Estimated by a model fitted to DFT

1. C, Nb_int in the 0 charge state, diamond-cubic: ML-estimated HSE06 migration barrier 3.01 eV
2. HfZrO4 [Pc], complex of the Ti_Zr substitutional defect and Mg occupying one Zr site at nearest-neighbour separation, an ordered alloy: estimated HSE06 binding energy (positive if they attract) (Mg_Zr(0) + Ti_Zr(0) → Mg_Zr–Ti_Zr(0)) 0.4 eV
3. α-Al2O3, strontium atom occupying an aluminum site paired with a vacancy on the oxygen site: ML-predicted HSE06 binding energy with the Fermi level at the valence band's top 1.35 eV
4. wurtzite GaN, complex of an extra C atom between lattice sites and N substituting for Ga at nearest-neighbour separation: surrogate HSE06 binding energy with the Fermi level at the valence band's top 1.22 eV
5. InP [F-43m], interstitially diffusing Ru [+1], zinc-blende: surrogate HSE06 energy barrier for diffusion (excluding formation) 0.9 eV
6. wurtzite AlN, carbon on the nitrogen site paired with substitutional chlorine on the nitrogen sublattice: ML-HSE06 binding energy (positive if they attract) (Fermi level at mid-gap) 1.23 eV
7. tetragonal SrTiO3, nearest-neighbor pair of interstitial Fe and Ca replacing a Sr atom: ML-predicted HSE06 (remark: shallow levels aren't counted) +1/0 level relative to the VBM 3.32 eV
8. Si2N2O [Cmc21], mobile interstitial Re, q = +2, orthorhombic: surrogate r2SCAN kinetic barrier to long-range diffusion 0.85 eV
9. cubic Sc2O3 [Ia-3], W substituting for Sc and Mg occupying one Sc site on neighbouring sites: ML-estimated HSE06 (remark: shallow levels aren't counted) +2/+1 thermodynamic level (from VBM) 2.6 eV
10. monoclinic ZrO2, single Cu atom replacing Zr immediately neighbouring one H atom in an interstitial position: surrogate HSE06 (remark: shallow levels aren't counted) transition level above valence band (-1/-2) 2.72 eV
11. zinc-blende SiGe, interstitial C atom next to Sc substituting for Ge, an ordered alloy: ML-predicted HSE06 binding energy (positive if they attract) (Sc_Ge(-1) + C_i(0) → Sc_Ge–C_i(-1)) 0.65 eV
12. 4H-SiC, Ga_C-Mg_Si pair: ML-estimated HSE06 (remark: shallow levels aren't counted) transition level above valence band (+1/0) 0.73 eV
13. alpha-quartz SiO2 [P3221], As on Si's site next to interstitial Li: surrogate HSE06 binding energy of the complex formed via As_Si(-1) + Li_i(+1) → As_Si–Li_i(0) 1.79 eV
14. HfSiO4 [I41/amd], interstitial Be immediately neighbouring F at an interstitial site: estimated HSE06 fixed-charge binding energy for Be_i(0) + F_i(-1) → Be_i–F_i(-1) 0.42 eV
15. silicon, F(Si) diffusing via V(Si) in charge state +1: surrogate r2SCAN migration energy 2.64 eV
16. monoclinic HfO2 [P21/c], nearest-neighbor pair of an extra, interstitial O atom and a Li interstitial: estimated HSE06 energy lowering upon pairing, Li_i(+1) + O_i(-2) → Li_i–O_i(-1) 0.98 eV
17. bulk 2H-MoS2, nearest-neighbor pair of a Mn atom at an interstitial site and a Si_Mo substitution: ML-predicted HSE06 fixed-charge binding energy (q = 0) 2.47 eV
18. zinc-blende AlAs, N_As-K_i complex: estimated HSE06 pair binding energy (N_As(0) + K_i(+1) + 2 e⁻ → N_As–K_i(-1)) 0.3 eV
19. beta-Ga2O3, single Ga vacancy and one Mo atom in place of a host Ga atom side by side: estimated HSE06 binding energy for Mo_Ga(+2) + v_Ga(0) → Mo_Ga–v_Ga(+2) 1.69 eV
20. wurtzite ZnO [P63mc], one Zr atom in place of a host Zn atom directly beside Ag on the Zn sublattice: ML-predicted HSE06 defect-pair binding energy for Ag_Zn(-1) + Zr_Zn(+2) → Ag_Zn–Zr_Zn(+1) 1.06 eV
21. cubic Y2O3 [Ia-3], titanium at an yttrium site beside copper in place of one yttrium atom: ML-HSE06 (remark: shallow levels aren't counted) position of the -2/-3 level above the VBM 5.43 eV
22. hexagonal La2O3, mobile interstitial As in charge state +1: ML-r2SCAN rate-limiting migration barrier 0.86 eV
23. rhombohedral LaAlO3, Ba on La's site next to Mo on La's site: ML-predicted HSE06 neutral-state association energy 3.37 eV
24. sphalerite (ZnS), As in place of one Zn atom paired with Na substituting for Zn: ML-estimated HSE06 (remark: shallow levels aren't counted) thermodynamic -1/-2 level above the valence band 2.66 eV
25. bulk hexagonal BN, nearest-neighbour pair of one W atom in place of a host B atom and the N vacancy: ML-HSE06 (remark: shallow levels aren't counted) -1/-2 thermodynamic level (from VBM) 5.33 eV
26. β-Si3N4 [P63/m], complex of C at a site normally held by Si and one Fe atom in an interstitial position at nearest-neighbour separation: ML-HSE06 binding energy in the neutral charge state 1.79 eV
27. InGaAs2, +2 state of Co on interstitial sites, ordered zinc-blende: ML-predicted r2SCAN migration barrier 0.45 eV
28. cuprite Cu2O, +2 state of Mn on interstitial sites: ML-r2SCAN migration barrier 0.25 eV
29. LiTaO3 [R3c], +1 state of interstitial Sb, rhombohedral: ML-r2SCAN diffusion barrier 1.1 eV
30. cubic CdTe, nearest-neighbour pair of one B atom in place of a host Cd atom and a single Zn atom replacing Cd: estimated HSE06 complex binding energy for total charge +1 0.05 eV
31. 2H-WS2 [P63/mmc], Ti on W's site next to a vacancy of W: ML-predicted HSE06 (remark: shallow levels aren't counted) transition level above valence band (-1/-2) 0.67 eV
32. zinc-blende GaAs, beryllium substituting for gallium next to a Ni_i interstitial: surrogate HSE06 neutral binding energy 0.76 eV